Machine-learning estimates, not calculations

MgF$_2$(110) [P4$_2$/mnm] covered by CoGa$_3$(100) [P4$_2$/mnm]
functional: estimated r2SCAN+rVV10
remark: this method failed a lab check: work of separation
work of separation: 0.58 J/m^2

I4/mmm WSi2(110) on P21/m Y2S3(10-1)
functional: estimated r2SCAN+rVV10
remark: this method failed a lab check: work of separation
work of separation: 1.08 J/m^2

W(100) [Im$\bar{3}$m] covered by TaRu(111) [P4/mmm]
functional: estimated r2SCAN+rVV10
work of separation: 5.65 J/m^2

P-3m1 SrZn2P2(0001) on C2/m MnPS3(001)
functional: estimated r2SCAN+rVV10
work of separation: 0.34 J/m^2

CsCuO(110) [Cmcm] covered by HgIn(10$\bar{1}$4) [R$\bar{3}$m]
functional: estimated r2SCAN+rVV10
remark: this method failed a lab check: work of separation
work of separation: 0.46 J/m^2

ZnSb(010) [Pbca] covered by Hf(0001) [P6$_3$/mmc]
functional: estimated r2SCAN+rVV10
remark: this method failed a lab check: work of separation
work of separation: 2.38 J/m^2

ThIr$_5$(10$\bar{1}$0) [P6/mmm] covered by Mg(10$\bar{1}$0) [P6$_3$/mmc]
functional: estimated r2SCAN+rVV10
work of separation: 3.57 J/m^2

Ta$_5$B$_6$(010) [Cmmm] covered by BaNbO$_3$(100) [Pm$\bar{3}$m]
functional: estimated r2SCAN+rVV10
work of separation: 2.55 J/m^2

SrIn$_2$P$_2$(0001) [P6$_3$/mmc] covered by ThGe(100) [Fm$\bar{3}$m]
functional: estimated r2SCAN+rVV10
remark: this method failed a lab check: work of separation
work of separation: 1.57 J/m^2

TiO$_2$(100) [P4$_2$/mnm] covered by Ag$_2$SeO$_4$(111) [Fddd]
functional: estimated r2SCAN+rVV10
work of separation: 0.46 J/m^2

Ba$_2$ZnN$_2$(101) [I4/mmm] covered by Pb(111) [Fm$\bar{3}$m]
functional: estimated r2SCAN+rVV10
remark: this method failed a lab check: work of separation
work of separation: 0.8 J/m^2

Co$_2$FeAl(100) [Fm$\bar{3}$m] covered by Nb(110) [Im$\bar{3}$m]
functional: estimated r2SCAN+rVV10
work of separation: 5.24 J/m^2

ZnTe(100) [F$\bar{4}$3m] covered by CsS(101) [Immm]
functional: estimated r2SCAN+rVV10
work of separation: 0.45 J/m^2

GeTe(100) [Fm$\bar{3}$m] covered by MgCu$_2$(111) [Fd$\bar{3}$m]
functional: estimated r2SCAN+rVV10
remark: this method failed a lab check: work of separation
work of separation: 1.66 J/m^2

Rb$_2$HgO$_2$(001) [I4/mmm] covered by Pt$_2$Ge$_3$(100) [Pnma]
functional: estimated r2SCAN+rVV10
remark: this method failed a lab check: work of separation
work of separation: 0.48 J/m^2

CaZn$_2$As$_2$(0001) [P$\bar{3}$m1] covered by V(110) [Im$\bar{3}$m]
functional: estimated r2SCAN+rVV10
remark: this method failed a lab check: work of separation
work of separation: 2.51 J/m^2